At the ML-r²SCAN level, CoRe2Ta3Si3 (P-62m, no. 189) shows a predicted band gap of 0.00 eV. At the ML-r²SCAN level, Rh3Ca4 (C2/c, no. 15) shows a predicted band gap of 0.00 eV. At the ML-r²SCAN level, Au3In5V3AlNb4 (R-3, no. 148) shows a bulk modulus of 126 GPa. According to ML-r²SCAN, a dilute Ta solute in Cr (Fm-3m) has a heat of solution from its element of 0.58 eV. According to ML-r²SCAN, Zn in Al at 800 K has a free energy of segregation to grain boundaries of -0.16 eV. At the ML-r2SCAN+rVV10 level, AuAgSiSe3 (Cc, no. 9) (temperature: 300) shows a mean lattice thermal conductivity with one isotope of each element at 300 K by the Boltzmann equation in r2SCAN of 0.52 W/(m K). According to ML-r2SCAN+rVV10 with HSE06 band edges, a PrMg2(100) [Fd-3m]/CaTe(100) [Fm-3m] stack (remark: this method failed a lab check; 4f levels left out) has an electron barrier of 0.31 eV. At the ML-r2SCAN+rVV10 level, (MgO)0.523(B2O3)0.163(ZnO)0.163(HfO2)0.151 glass (remark: a learned potential made the glass) shows a formation energy of -2.82 eV/atom.